Estimated by a model fitted to DFT

estimated HSE06 run on HfSiO4 in I41/amd, In on Hf's site next to Zn on Si's site (remark: shallow levels aren't counted) finished: 0/-1 thermodynamic level (from VBM) = 0.92 eV
ML-HSE06 run on zinc-blende GaAs, substitutional Ga on the As sublattice paired with Y in place of one Ga atom finished: energy released by the reaction Ga_As(-2) + Y_Ga(0) → Ga_As–Y_Ga(-2) = -0.03 eV
estimated HSE06 run on monoclinic ZrO2, barium at a zirconium site next to a Te_O substitution finished: binding energy with the Fermi level at mid-gap = 0.84 eV
estimated r2SCAN run on HfO2 in P21/c, N migration by the interstitial mechanism, monoclinic, charge -1 finished: migration energy = 1.91 eV
ML-estimated HSE06 run on low quartz (SiO2), As_Si-Li_i pair finished: charge-neutral pair binding energy = 4.89 eV
surrogate HSE06 run on bixbyite In2O3, missing In atom next to an extra, interstitial Co atom (remark: shallow levels aren't counted) finished: transition level below conduction band (0/-1) = 0.86 eV
ML-predicted HSE06 run on germanium, Ag_Ge-C_i pair finished: binding energy (positive if they attract) (Ag_Ge(0) + C_i(+1) → Ag_Ge–C_i(+1)) = 1.14 eV
ML-predicted HSE06 run on corundum (Al2O3), B on Al's site next to Na on Al's site (remark: shallow levels aren't counted) finished: location of ε(0/-1) above the valence band edge = 1.43 eV